# Values estimated by a neural network

[ML-r2SCAN with HSE06's shift] amorphous Sc58W22Si11Al9 oxide (remark: a learned potential made the glass; this method failed a lab check): estimated optical band gap E_g from the Tauc plot = 4.46 eV
[ML-r2SCAN with HSE06's shift] a-AgGeTe (atomic ratio Ag:Ge:Te = 37:54:9) (remark: a learned potential made the glass; this method failed a lab check): estimated optical band gap E_g from the Tauc plot = 0.42 eV
[ML-r2SCAN with HSE06's shift] SnLa metallic glass (atomic ratio Sn:La = 76:24) (remark: a learned potential made the glass; this method failed a lab check): estimated optical band gap E_g from the Tauc plot = 1.45 eV
[ML-r2SCAN with HSE06's shift] amorphous Ge32B14S43Se11 (remark: a learned potential made the glass; this method failed a lab check): estimated optical band gap E_g from the Tauc plot = 1.64 eV